Neither calculated nor measured, every value below is a machine-learned model's estimate of what the named method would find. Some random noise has been added.

According to estimated DFT-HSE06, the total cluster binding energy for the AlIn3V complex in diamond cubic silicon (Fd3̄m, no. 227) (remark: all defects neutral) equals 5.94 eV.
The interfacial segregation energy that estimated DFT-r2SCAN assigns to substitutional Sb on the Si site placed at the FeB4-on-Si(110) interface (remark: an idealized interface) is about -0.89 eV.
For PtCoO2(11-20) coated with Rh(111), with Cl at 0.44 monolayer coverage at the boundary (remark: this method has passed no lab check, and failed one on pairs that react), estimated r²SCAN+rVV10 gives the interfacial work of separation as 1.3 J m⁻².
This section concerns the Ag_La–Se_O center in rhombohedral perovskite LaAlO3, whose complex binding energy (> 0 is attractive) for neutral defects in estimated DFT-HSE06 is 1.5 eV.
Entry for an overlayer of In(101) on NiSi(011) with C at an areal density of 11.1 nm^-2 at the buried interface (remark: not checked against measurements): estimated DFT-r2SCAN relaxed work of separation (cost per unit area of detaching the film, with the impurity on the more favourable face) = about 0.9 J m⁻².
